Properties predicted by machine learning for known or invented materials (not first-principles results)

| Formula | Space group | System | Functional | Surface energy γ [J/m2] |
|---|---|---|---|---|
| Li2Al7Ag7Te7Mo3Se11 (011) surface | P-1 | - | ML-DFT (r2SCAN) | 0.34 |
| Rb2CrN2 | Ibam | (010) surface | ML-DFT-PBEsol | 0.16 |